Rough figures, taken from calculations and perturbed at random

alpha-quartz silica (P3₂21), defect pair of Ge incorporated on the Si sublattice and interstitial Cu (Ge_Si–Cuᵢ) | approximate HSE06 hybrid DFT | transition level below conduction band (+2/+1): 6.1 eV
4H-silicon carbide (P6₃mc), defect pair of Sc incorporated on the Si sublattice and vanadium incorporated on the Si sublattice | approximate HSE06 hybrid DFT | transition level below conduction band (0/-1): 1.75 eV
monoclinic hafnium oxide (P2₁/c), defect pair of Ca incorporated on the Hf sublattice and S incorporated on the O sublattice (Ca_Hf–S_O) | approximate HSE06 hybrid DFT | transition level below conduction band (+2/0): 4.04 eV
rutile tin dioxide (P4₂/mnm), defect pair of Zn incorporated on the Sn sublattice and Zn incorporated on the Sn sublattice (Zn_Sn–Zn_Sn) | approximate HSE06 hybrid DFT (remark: Zn_Sn–Zn_Sn(-4) may not be converged) | transition level below conduction band (-3/-4): 0.1 eV
beta-silicon nitride, defect pair of C incorporated on the Si sublattice and O incorporated on the N sublattice (C_Si–O_N) | approximate HSE06 hybrid DFT (remark: some electrons of C_Si–O_N(-3) may be the host's own; C_Si–O_N(-7) can rearrange into a lower defect; the host may rearrange around C_Si–O_N(-7); C_Si–O_N(-7) may not be converged; some electrons of C_Si–O_N(-7) may be the host's own) | transition level below conduction band (-3/-7): 0.01 eV
hafnium silicate (I4₁/amd), defect pair of N incorporated on the O sublattice and P incorporated on the Si sublattice (N_O–P_Si) | approximate HSE06 hybrid DFT | transition level below conduction band (0/-2): 1.24 eV
α-Al2O3 (R-3c), Ga on Al's site next to Si on Al's site | approximate HSE06 hybrid DFT | transition level below conduction band (+1/-1): 1.12 eV
aluminum nitride, defect pair of Hf incorporated on the Al sublattice and Sc incorporated on the Al sublattice (Hf_Al–Sc_Al) | approximate HSE06 hybrid DFT | transition level below conduction band (+1/0): 1.4 eV
Cu2O (Pn-3m), interstitial H next to interstitial H | approximate HSE06 hybrid DFT | transition level below conduction band (+1/0): 1.96 eV